Sr7Fe4As2Se3O15 [C2/m] was studied in ML-DFT (r2SCAN), where its static dielectric constant equals 22.1.
Sr3Si2P4 [C2/c] was studied in ML-HSE06 with spin-orbit coupling where it matters, averaged at 300 K, over all directions, where its mean hole mass in HSE06 equals 0.89 mₑ.
Tc8SeS7O48F8 [P-1] was studied in ML-DFT (r2SCAN), where its mean linear thermal expansion at 300 K equals 18.2 ppm/K.
Cr2Ni9Ge (101) [P4/mmm] was studied in ML-RPBE, where its adsorption energy of CO by RPBE equals -1.76 eV.
Ge3As2P [C2/m] was studied in ML-HSEsol, where its static dielectric constant equals 12.1.
The (11-20) surface of MoSi [P-6m2] was studied in ML-DFT (r2SCAN), where its work function equals 4.36 eV.
Within ML-r²SCAN+rVV10 with HSE06 band edges, BaAg2(011) (Imma)/TaON(11-1) (P21/c) (remark: this method failed a lab check) is found to have an electron barrier of 0.27 eV.
the β-Al0.5In0.5GaO3/β-(Al0.125Ga0.875)2O3 heterojunction grown on β-Al0.5Ga1.5O3(−201) was studied in an ML model of a dielectric-dependent hybrid+SOC (remark: this method failed a lab check), where its hole barrier from the first layer into the second equals 0.47 eV.
Within ML-r²SCAN+rVV10 with HSE06 band edges, Cmcm BaZnOS(001) on I4/m Ga2Te5(100) is found to have a valence offset (film less substrate) of 0.71 eV.
Within ML-r²SCAN+rVV10, melt-quenched amorphous 76.9MgO-17.4SiO2-2.6Ta2O5-3.1HfO2 (mol%) (remark: a learned potential made the glass) is found to have a formation energy of -3.01 eV/atom.
Within ML-DFT (r2SCAN), Y2Ca2Pd3 [C2/m] is found to have a formation energy of -0.68 eV per atom.
LiMgIrIn [F-43m] was studied in ML-DFT (r2SCAN), where its estimated band gap equals 0.00 eV.
BaInAlTe4 [P4/nbm] was studied in ML-r²SCAN+rVV10 (remark: without LO-TO splitting), where its highest zone-center phonon equals 323 cm⁻¹.
Within ML-DFT (r2SCAN), K13Sb3RhO7 (100) [P21] is found to have a surface energy of 0.24 J/m².
Within ML-DFT (r2SCAN), melt-quenched amorphous As20In10Ge5S65 (remark: a learned potential made the glass) is found to have a static dielectric constant of 10.2.
Within ML-DFT (r2SCAN), CoBa3 (10-1) [P-1] is found to have an adsorption energy of O by r2SCAN of -2.32 eV.